Output of a DFT surrogate for possibly hypothetical materials (not calculations)

Task: estimate the ML-r²SCAN+rVV10 result for the (110) monoclinic LaCa2C4 surface [C2/m].
Answer: surface energy σ 0.90 J/m²

Q: What does ML-r²SCAN+rVV10 give for the (001) surface of KRb6Na12Tl2I24 [Cm]?
A: The surface energy σ is 0.20 J/m².

Q: What does ML-r2SCAN give for the (113) tetragonal Lu2WC2 surface [P42/mnm]?
A: The surface energy σ is 2.04 J/m².

Task: estimate the ML-r2SCAN result for the (010) monoclinic Na4BiSb3 surface [P21].
Answer: surface energy σ 0.28 J/m²